Rough figures, taken from calculations and perturbed at random

compound, space group, system, theory, remark, result
"Hf0.5Zr0.5O2 in hafnia's polar orthorhombic form, with Hf and Zr in alternate (001) planes", -, carbon at an oxygen site paired with tungsten substituting for hafnium, approximate HSE06, -, pair binding energy (C_O(-2) + W_Hf(0) → C_O–W_Hf(-2)) 0.85 eV
beta-Ga2O3, C2/m, O vacancy beside Zn at a Ga site, approximate HSE06, -, binding energy for Zn_Ga(-1) + v_O(0) → Zn_Ga–v_O(-1) 0.82 eV
monoclinic HfO2, -, lanthanum substituting for hafnium next to tin substituting for hafnium, approximate HSE06, -, binding energy of the pair in charge state 0 0.08 eV
4H-SiC, P63mc, "Be on Si's site next to vanadium (V, which isn't a vacancy) on Si's site", approximate DFT-HSE06, -, binding energy (positive if they attract) (Be_Si(-1) + vanadium_Si(0) → Be_Si–vanadium_Si(-1)) 1.17 eV
zinc-blende GaAs, -, As on Ga's site next to S on As's site, approximate HSE06, -, binding energy for E_F pinned at mid-gap 0.58 eV
zinc-blende BAs, -, nearest-neighbour configuration of the H interstitial and Be at a site normally held by B, approximate HSE06, -, binding energy (positive if they attract) (Be_B(-1) + H_i(+1) → Be_B–H_i(0)) 1.11 eV
bixbyite In2O3, -, vacant In site and Mg occupying one In site side by side, approximate HSE06, -, binding energy with pair and constituents neutral 0.78 eV
α-Al2O3, -, 1NN complex of Si on the Al sublattice with substitutional C on the O site, approximate HSE06, -, binding energy (positive if they attract) (C_O(-2) + Si_Al(+1) → C_O–Si_Al(-1)) 1.63 eV
wurtzite AlN, -, one S atom in place of a host N atom next to Ge at a site normally held by Al, approximate HSE06, -, binding energy of the 0 complex 0.57 eV
monoclinic ZrO2, -, F interstitial beside Sr in place of one Zr atom, approximate HSE06, Sr_Zr–F_i(-1) can rearrange into a lower defect; the host may rearrange around Sr_Zr–F_i(-1); Sr_Zr–F_i can rearrange into a lower defect; the host may rearrange around Sr_Zr(0); F_i can rearrange into a lower defect, binding energy for Sr_Zr(0) + F_i(-1) → Sr_Zr–F_i(-1) 2.18 eV
alpha-GaN, -, Cd substituting for Ga paired with P replacing a N atom, approximate HSE06, Cd_Ga–P_N can rearrange into a lower defect, "binding energy, neutral complex from neutral partners 0.4 eV"
wurtzite ZnO, -, interstitial Zn atom directly beside the S_O substitutional defect, approximate HSE06, -, binding energy (positive if they attract) (S_O(0) + Zn_i(+2) → S_O–Zn_i(+2)) 0.49 eV
bulk hexagonal BN, -, nitrogen substituting for boron paired with a boron vacancy, approximate HSE06, v_B can rearrange into a lower defect, "energy lowering upon pairing, N_B(0) + v_B(-1) → N_B–v_B(-1) 1.66 eV"
anatase TiO2, I41/amd, interstitial H next to interstitial H, approximate HSE06, -, binding energy in the neutral charge state 0.14 eV
rhombohedral LaAlO3, -, substitutional Sr on the La sublattice paired with the O vacancy, approximate HSE06, -, binding energy of the neutral pair 3.59 eV
zinc-blende InP, -, complex of a Mg_In substitution and Zn substituting for In, approximate HSE06, -, binding energy with pair and constituents neutral -0.16 eV